Machine-learning estimates, not calculations

With surrogate hybrid DFT (HSE06), we obtain for the Mn_i-Y_B complex in h-BN (P63/mmc, No. 194) an E_bind (positive if bound) for Y_B[0] + Mn_i[0] → (Y_B-Mn_i)[0] of 1.46 eV. Calculations on migration of the Zr_Si–V_Si pair in fluorite-type CoSi2 (Fm-3m, No. 225) with ML-estimated DFT (r2SCAN) yield a migration barrier of 2.11 eV. Calculations on migration of the Hf_B–V_B pair in zinc-blende BAs (F-43m, No. 216) (+2 charge state) with ML-predicted DFT (r2SCAN) yield a migration barrier of 4.02 eV. Calculations on the Li_i-Fe_i complex in Si with surrogate hybrid DFT (HSE06) yield an E_bind (positive if bound) for Fe_i[0] + Li_i[+] → (Fe_i-Li_i)[+] of 0.17 eV. Calculations on the Na_Zr-Na_Hf complex in monoclinic HfZrO4 (hafnium zirconium oxide) (Pc, No. 7) (chemically ordered alloy) with ML-estimated hybrid DFT (HSE06) yield an E_bind (positive if bound) for neutral pair from neutral constituents of 1.33 eV. Calculations on interstitial nitrogen diffusion in rhombohedral YOF (R-3m, No. 166) (-1 charge state) with ML-predicted DFT (r2SCAN) yield a migration barrier of 1.48 eV. With ML-hybrid DFT (HSE06), we obtain for the Cu_i-Sb_Ti complex in rutile TiO2 an E_bind (positive if bound) for neutral pair from neutral constituents of 0.13 eV. With ML-estimated DFT (r2SCAN), we obtain for migration of the Sr_Ga–V_Ga pair in GaSb (gallium antimonide) (-4 charge state) a migration barrier of 2.24 eV. With estimated hybrid DFT (HSE06), we obtain for interstitial beryllium diffusion in garnet Al5Y3O12 (Ia-3d, No. 230) (+2 charge state) a migration barrier of 0.78 eV. Calculations on interstitial bromine diffusion in Ge (-1 charge state) with estimated DFT (r2SCAN) yield a migration barrier of 1.18 eV. With ML-estimated hybrid DFT (HSE06), we obtain for interstitial Cu next to interstitial Mn in zinc-blende GaAs (F-43m) (remark: shallow levels aren't counted) a (+/2+) level's depth below the conduction band minimum of 0.77 eV. With ML-hybrid DFT (HSE06), we obtain for the N_O-Hf_O complex in m-HfO2 (remark: shallow levels aren't counted) a (−/0) level relative to the valence band maximum of 4.27 eV. With ML-predicted hybrid DFT (HSE06), we obtain for the Ni_i-Ga_C complex in 3C-SiC (remark: shallow levels aren't counted) a (0/+) level relative to the valence band maximum of 1.05 eV. Calculations on the Nb_Hf-Al_Si complex in tetragonal HfSiO4 (I41/amd, No. 141) with ML-predicted hybrid DFT (HSE06) yield an E_bind (positive if bound) for Al_Si[0] + Nb_Hf[+] → (Al_Si-Nb_Hf)[+] of 0.19 eV. Calculations on the C_i-Sb_Si complex in tetragonal ZrSiO4 (I41/amd, No. 141) with ML-hybrid DFT (HSE06) yield an E_bind (positive if bound) for Sb_Si[+] + C_i[2−] → (Sb_Si-C_i)[−] of 1.93 eV. Calculations on the Zn_Ga-W_Ga complex in monoclinic Ga2O3 with ML-hybrid DFT (HSE06) yield an E_bind (positive if bound) for W_Ga[+] + Zn_Ga[−] → (W_Ga-Zn_Ga)[0] of 0.49 eV. With ML-estimated hybrid DFT (HSE06), we obtain for the C_i-Sr_In complex in bixbyite In2O3 an E_bind (positive if bound) for Fermi level at the host's own trapped hole's level of 1.47 eV. With surrogate hybrid DFT (HSE06), we obtain for the Ti_Zr-B_Zr complex in monoclinic ZrO2 (P21/c, No. 14) an E_bind (positive if bound) for B_Zr[2+] + Ti_Zr[0] → (B_Zr-Ti_Zr)[2+] of 0.4 eV. With surrogate hybrid DFT (HSE06), we obtain for the Zr_W-O_S complex in 2H-WS2 an E_bind (positive if bound) for O_S[0] + Zr_W[0] → (O_S-Zr_W)[0] of 0.62 eV. Calculations on the Ge_Sn-C_O complex in rutile SnO2 with ML-hybrid DFT (HSE06) yield an E_bind (positive if bound) for C_O[−] + Ge_Sn[0] → (C_O-Ge_Sn)[−] of 0.36 eV. Calculations on the In_Cd-C_Cd complex in CdTe (cadmium telluride) with ML-estimated hybrid DFT (HSE06) yield an E_bind (positive if bound) for Fermi level at the valence band maximum of -0.34 eV. Calculations on Al on Mo's site next to Y on Mo's site in 2H-MoS2 (P63/mmc) with ML-estimated hybrid DFT (HSE06) yield an E_bind (positive if bound) for Al_Mo[2−] + Y_Mo[2−] → (Al_Mo-Y_Mo)[4−] of -0.99 eV. Calculations on the Ni_i-Zr_Zn complex in ZnO (zinc oxide) with ML-estimated hybrid DFT (HSE06) yield an E_bind (positive if bound) for Fermi level in the middle of the gap of -0.99 eV. Calculations on the Fe_i-Y_Al complex in AlN (aluminum nitride) with estimated hybrid DFT (HSE06) yield an E_bind (positive if bound) for Fermi level at the valence band maximum of 0.24 eV. Calculations on In on Ge's site next to interstitial H in α-quartz GeO2 (P3121) with estimated hybrid DFT (HSE06) (remark: shallow levels aren't counted) yield a (0/+) level's depth below the conduction band minimum of 4.94 eV. Calculations on Be on Al's site next to C on O's site in α-Al2O3 (R-3c) with ML-predicted hybrid DFT (HSE06) yield an E_bind (positive if bound) for Be_Al[−] + C_O[2−] → (Be_Al-C_O)[3−] of -0.69 eV. With ML-estimated hybrid DFT (HSE06), we obtain for the Zn_Y-Ca_Y complex in cubic Y2O3 (Ia-3, No. 206) an E_bind (positive if bound) for Ca_Y[−] + Zn_Y[0] → (Ca_Y-Zn_Y)[−] of 0.27 eV. With ML-hybrid DFT (HSE06), we obtain for C on O's site next to K on Sn's site in alpha-SnO (P4/nmm) an E_bind (positive if bound) for neutral pair from neutral constituents of 0.49 eV. With ML-estimated hybrid DFT (HSE06), we obtain for Re on Al's site next to Sr on La's site in rhombohedral LaAlO3 (R-3c) (remark: shallow levels aren't counted) a (+/2+) level relative to the valence band maximum of 2.43 eV. With ML-predicted hybrid DFT (HSE06), we obtain for the Cu_i-Cl_S complex in zinc-blende ZnS (F-43m, No. 216) an E_bind (positive if bound) for Cl_S[+] + Cu_i[+] → (Cl_S-Cu_i)[2+] of -0.35 eV. With surrogate hybrid DFT (HSE06), we obtain for interstitial nitrogen diffusion in cuprite Cu2O (Pn-3m, No. 224) (+3 charge state) a migration barrier of 1.13 eV. Calculations on Br migration by the vacancy mechanism in Ir (Fm-3m) (fcc, on Ir's site, paired with a vacancy of Ir) with ML-estimated DFT (r2SCAN) yield a migration barrier of 1.98 eV.